Properties predicted by machine learning for real and hypothetical materials (not simulated directly):

## monoclinic KSrSiO3(OH) [P21, #4]
ML-r2SCANh results
high-frequency dielectric constant: 2.59

## junction between Zn0.25Cd0.75Se and Hg0.3125Cd0.5625Mg0.125S on MgS0.5625Se0.4375(001)
ML-HSE06+SOC results
remark: this method failed a lab check
VBO (Zn0.25Cd0.75Se − Hg0.3125Cd0.5625Mg0.125S): 0.51 eV

## cubic Ba2LuUO6 [Fm-3m, #225]
ML-DFT-HSE06 results
estimated energy band gap: 4.10 eV

## cubic Mg4Ta6O19 [I23, #197]
ML-DFT-r2SCAN results
shear modulus: 43.6 GPa

## tetragonal SbAuO4 [I41md, #109], temp. 300 K
ML-r2SCAN+U results
κ_L (isotopically pure): 17.5 W m-1 K-1

## lanthanum monosulfide contact on InGaP2(001)
ML-DFT-r2SCAN results
interfacial energy γ: 0.27 J m⁻²

## junction between InAs0.875Sb0.125 and magnesium sulfide on GaAs(001)
ML-HSE06+SOC results
remark: this method failed a lab check
CBO (MgS − InAs0.875Sb0.125): 1.20 eV

## monoclinic Mo2Se12ICl12F [P2, #3]
ML-r2SCAN+U and HSE06 results
low-frequency dielectric constant: 6.48

## monoclinic Zn2CdIn3Cu3S9 [Cc, #9], temp. 300 K
ML-DFT-r2SCAN results
κ_L (isotopically pure): 5.6 W m-1 K-1

## zirconia with a largely disordered Pt3Sr metal gate
ML-DFT-r2SCAN results
remark: a learned potential made the glass
rigid work of separation: 2.67 J m⁻²

## rhombohedral La2Y4ZnCu2Te8O4 [R-3m, #166]
ML-DD-r2SCANH with spin-orbit coupling results
estimated energy band gap: 0.79 eV

## a-ZrLaON (34.89 at.% Zr, 0.71 at.% La, 51.52 at.% O and 12.88 at.% N)
ML-r2SCAN+rVV10 results
remark: a learned potential made the glass
ρ: 5.57 g cm⁻³

## tetragonal Ti2Pt2C3(221) slab [P4/mbm, #127]
ML-DFT-r2SCAN results
E_vac − E_F: 4.42 eV

## monoclinic Ba4Al6O12S [C2/m, #12]
ML-r2SCAN+rVV10 results
shear modulus: 38.5 GPa

## triclinic SrLa6Pd3O12(011) slab [P1, #1]
ML-DFT-r2SCAN results
E_surf: 0.97 J m⁻²

## monoclinic La4C5Cl2(001) slab [C2/m, #12]
ML-r2SCAN+D4 results
E_vac − E_F: 2.79 eV

## disilicon dinitride oxide (110)–titanium nitride (001) interface
ML-r2SCAN+rVV10 with HSE06 band edges results
n-SBH: 3.67 eV

## orthorhombic InGe2Bi [Pmmn, #59]
ML-r2SCAN+rVV10 results
shear modulus: 27.0 GPa

## orthorhombic BaSrTa4O12 [Cmcm, #63]
ML-DFT-r2SCAN results
high-frequency dielectric constant: 4.66

## SrLaTaVO6 [P1]
ML-DFT-HSE06 results
estimated energy band gap: 2.21 eV

## junction between sodium tantalate and lanthanum scandate on KTaO3(001)
an ML model of a dielectric-dependent hybrid+SOC results
remark: this method failed a lab check
CBO (LaScO3 − NaTaO3): 2.27 eV

## nickel diantimonide contact on gallium antimonide (001)
ML-DFT-r2SCAN results
interfacial energy γ: 0.75 J m⁻²

## trigonal LuCdSbSe(01-12) slab [P3m1, #156]
ML-r2SCAN+rVV10 results
E_surf: 0.57 J m⁻²

## trigonal Ba3Ga3Ti2SbO14(10-10) slab [P321, #150]
ML-DFT-r2SCAN results
VBM depth below vacuum: 5.75 eV